Calculated results with some random noise added

With approximate HSE06, we obtain for Sc on Si's site in 4H-SiC in P63mc a transition level above valence band (0/-1) of 0.5 eV.

Calculations on C on O's site next to La on Hf's site in monoclinic HfO2 in P21/c with approximate HSE06 yield a binding energy (positive if they attract) (C_O(+1) + La_Hf(-1) → C_O–La_Hf(0)) of 0.57 eV.

Calculations on nitrogen substituting for oxygen neighboring zinc substituting for gallium (N$_{O}$–Zn$_{Ga}$) in β-Ga$_2$O$_3$ with approximate HSE06 (remark: N_O–Zn_Ga(+6) is lower with its parts further apart; N_O–Zn_Ga(+6) may not be converged) yield a binding energy (positive if they attract) (N_O(+4) + Zn_Ga(+1) + h⁺ → N_O–Zn_Ga(+6)) of 0.97 eV.